Compound  Space group  Case  Theory  Result
ScO2  C2/m  (20-1) surface, from the bulk band edges  ML-HSE06  IP 7.16 eV
CaMgS4Si  P4122  -  ML-HSE06  predicted bandgap energy 3.29 eV